Properties predicted by machine learning (not calculations)

When the (100) face of B₃GaP₄ (space group P4̄3m) (from the bulk band edges) is calculated with ML-DFT-HSE06, the EA is 3.89 eV.